# Estimates from a network trained on simulations for materials that may not exist (not calculations)

With ML-r2SCAN meta-GGA, we obtain for Tb5CoBi2 in Pnma an absorption cross section per unit volume of a small sphere in water from 700 to 1350 nm of 6.47 μm²/μm³.
With ML-r2SCAN meta-GGA, we obtain for Ir2Zn in Immm, orthorhombic an absorption cross section per unit volume of a small sphere in water from 700 to 1350 nm of 3.14 μm²/μm³.